# Neural-network predictions for materials that may not exist (not calculations)

sodium amide (I-4); ML-hybrid DFT (HSE06); ion-clamped dielectric constant: 2.36
C16H12N2OS (P-1); ML-r²SCAN and r²SCAN+rVV10; ion-clamped dielectric constant: 3.32
Rb2Cu2PuS4 (C2/m); ML-r²SCANh; ion-clamped dielectric constant: 5.98
Cr7CoHg2Au4S16 (P-1); ML-hybrid DFT (HSE06); ion-clamped dielectric constant: 9.0
Li2MgSnSe4 (I-4); ML-r²SCAN and r²SCAN+rVV10; ion-clamped dielectric constant: 4.93
ordered AlSb0.5P0.5 (I-42d); ML-hybrid DFT (HSE06); ion-clamped dielectric constant: 8.8
Li2SnTeO6 (Pnn2); ML-DFT (r2SCAN); electronic dielectric permittivity ε_el (r2SCAN meta-GGA): 3.50
RbSiTe2 (Fmm2); ML-r²SCAN and r²SCAN+rVV10; ion-clamped dielectric constant: 4.96
KBH3C3N5O2 (P-1); ML-r²SCAN+U and HSE06; ion-clamped dielectric constant: 2.36
MgZn2Si3Sb6 (I-42d); ML-DFT (r2SCAN); electronic dielectric permittivity ε_el (r2SCAN meta-GGA): 13.8
YCrTeO6 (P-31c); ML-r²SCAN+U and HSE06; ion-clamped dielectric constant: 3.81
RbInTe2 (C2/c); ML-DFT (r2SCAN); electronic dielectric permittivity ε_el (r2SCAN meta-GGA): 5.51
LaVS3 (Pnma); ML-DFT (r2SCAN); electronic dielectric permittivity ε_el (r2SCAN meta-GGA): 10.8
Ba3ZnSN2 (P4/mmm); ML-DFT (r2SCAN); ion-clamped dielectric constant: 5.76
Y3WO7 (C2221); ML-hybrid DFT (HSE06); ion-clamped dielectric constant: 4.29
Nd2ScBiW3O15 (Cmc21); ML-DFT (r2SCAN); electronic dielectric permittivity ε_el (r2SCAN meta-GGA): 4.79